La₇Ti₃Zn₃Ag₃Au₅ in Amm2 by ML-DFT-r2SCAN → DOS at E_F with SOC 0.7 per eV per atom